compound & space group & case & theory & remark & result \\
\hline
Ca2NbGaMoO9 & Pnma & - & ML-r2SCAN+rVV10 & - & formation energy -2.79 eV per atom \\
GaAs0.375Sb0.625/GaAs0.5625Sb0.4375 on GaAs(001) & - & - & ML-HSE06+SOC & this method failed a lab check & electron barrier from the first layer into the second -0.03 eV \\
BaCu2GeS4 & I222 & F on S's site, in the growth that favours it most & ML-r2SCAN with HSE06 band edges & further charges may be stable & formation energy with Fermi level in mid gap 1.66 eV \\
V2Co2Cu & P4/mbm & - & ML-DFT-r2SCAN & - & plasma frequency 2.72 eV \\
SrPbIn2Ge8O14 & P-4 & - & ML-DFT-r2SCAN & - & electronic permittivity by r2SCAN 4.74 \\
U2V3Sn9Br2O22 & C2/m & - & ML-r2SCAN and HSE06 & - & static dielectric constant 22.6 \\
amorphous Ge21Sb24Te55 & - & - & ML-r2SCAN+rVV10 & a learned potential made the glass & formation energy 0.04 eV/atom \\
amorphous (Al2O3)0.626(HfO2)0.211(SiO2)0.163 & - & - & ML-r2SCAN+rVV10 & a learned potential made the glass & Young's modulus 149 GPa \\
BaMgO2 & Ccce & - & ML-HSE06, on the structure from r2SCAN & - & electronic permittivity in HSE06 3.39 \\
Sr3Pt8Bi & R3m & - & ML-DFT-r2SCAN & - & estimated band gap 0.00 eV \\
La5O2NS4 & C2/m & F on S's site & ML-DFT-HSE06 & further charges may be stable & transition level above valence band (+1/0) 2.21 eV \\
Mg3ScN3 & P6_3/mmc & V_Mg migration, ion charge: 2, path: the easiest & ML-HSE06 on a learned potential's paths & - & migration barrier 0.87 eV \\
SrHf0.5Ti0.5O3/AgNb0.75Sb0.25O3 on SrTiO3(001) & - & - & an ML model of a dielectric-dependent hybrid+SOC & this method failed a lab check & hole barrier from the first layer into the second -0.82 eV \\
Sr5Nb4O15 & P-3m1 & - & ML-r2SCANh & - & static dielectric constant 77 \\
MgB9N(0001) contacted by Mg(0001) & - & - & ML-r2SCAN+rVV10 with HSE06 band edges & this method failed a lab check & electron barrier 0.83 eV \\
Ta2Te3Na & Cm & - & ML-r2SCAN+D4 & - & estimated band gap 0.00 eV \\